a cubic Ir(100)/orthorhombic NiSi(001) stack, coincidence cell 3 was studied in ML-r2SCAN+rVV10, where its contact potential equals 1.11 eV. Within ML-r2SCAN+rVV10, a tetragonal CuAl<sub>2</sub>(110)/bct In(101) stack is found to have a contact potential of 0.50 eV. Within ML-r2SCAN+rVV10, Pm-3m Pd3Sn(100) on P6/mmm FeSn(0001) is found to have a contact potential of 0.35 eV. Within ML-r2SCAN+rVV10, an orthorhombic Hf<sub>3</sub>AlN(021)/β-Ta<sub>2</sub>N(10-10) stack is found to have a contact potential of -0.08 eV.